{"compound": "Sc2Au3Cu2 intermetallic", "space_group": "Cmcm, No. 63", "method": "ML-r2SCAN meta-GGA", "lowest plasma frequency [eV]": 3.0}
{"compound": "Pd5Ge2Te7", "space_group": "C2, No. 5", "method": "ML-r2SCAN+rVV10", "lowest plasma frequency [eV]": 2.2}
{"compound": "Bi10Th6Ce9Sb3S2", "space_group": "Immm, No. 71", "method": "ML-r2SCAN+rVV10", "lowest plasma frequency [eV]": 1.2}
{"compound": "Fe4Ni3Ir intermetallic", "space_group": "I4/mmm, No. 139", "method": "ML-r2SCAN meta-GGA", "lowest plasma frequency [eV]": 5.1}
{"compound": "Sc4Ni2Cu3 intermetallic", "space_group": "C2/m, No. 12", "method": "ML-r2SCAN meta-GGA", "lowest plasma frequency [eV]": 3.0}
{"compound": "BaIr2PtGa4 intermetallic", "space_group": "P2/m, No. 10", "method": "ML-r2SCAN meta-GGA", "lowest plasma frequency [eV]": 2.0}
{"compound": "Ba3SrMg4", "space_group": "P4/mmm", "method": "ML-r2SCAN meta-GGA", "lowest plasma frequency [eV]": 3.1}
{"compound": "Zr4Cr2Fe21B8 (zirconium chromium iron boride)", "space_group": "Pmmn, No. 59", "method": "ML-r2SCAN meta-GGA", "lowest plasma frequency [eV]": 1.9}
{"compound": "Ba7AlGa4Pt intermetallic", "space_group": "Pma2, No. 28", "method": "ML-r2SCAN meta-GGA", "lowest plasma frequency [eV]": 1.0}
{"compound": "NiCu2Au intermetallic", "space_group": "I4/mmm, No. 139", "method": "ML-r2SCAN meta-GGA", "lowest plasma frequency [eV]": 5.8}
{"compound": "UZr2Co4Ge4", "space_group": "Immm", "method": "ML-r2SCAN meta-GGA", "lowest plasma frequency [eV]": 1.4}
{"compound": "Zr6Ta2N (zirconium tantalum nitride)", "space_group": "C222_1, No. 20", "method": "ML-r2SCAN meta-GGA", "lowest plasma frequency [eV]": 1.8}